Machine-learning estimates, not calculations

BaNbO3 (110)/MoB2 (10-14) by estimated r2SCAN+rVV10 -> ideal work of separation (W_sep) 1.54 J/m²